Surrogate-model predictions

[ML-estimated r2SCAN+rVV10] cubic ZrC(100) deposited on zinc-blende ZnTe(100) (remark: this method failed a lab check: work of separation): work of separation = 0.86 J/m²
[ML-estimated r2SCAN+rVV10] tetragonal Ba2HfS4(001) deposited on TiO2(110) (P42/mnm): work of separation = 0.61 J/m²
[ML-estimated r2SCAN+rVV10] tetragonal CdAs2(100) deposited on tetragonal PtS(112): work of separation = 1.68 J/m²
[ML-estimated r2SCAN+rVV10] Fm-3m Pt(111) on Pnnm In4Se3(010) (remark: this method failed a lab check: work of separation): work of separation = 1.58 J/m²
[ML-estimated r2SCAN+rVV10] fluorite-type PtIn2(110) deposited on orthorhombic Ag2GeS3(100) (remark: this method failed a lab check: work of separation): work of separation = 0.79 J/m²
[ML-estimated r2SCAN+rVV10] L10 MnPt(110) deposited on orthorhombic Co2Si(100): work of separation = 4.27 J/m²
[ML-estimated r2SCAN+rVV10] Cmcm CaAg(001) on I4/mmm Pt2Si(112): work of separation = 2.84 J/m²
[ML-estimated r2SCAN+rVV10] tetragonal MoO2(100) deposited on cubic LaPt2(111): work of separation = 2.96 J/m²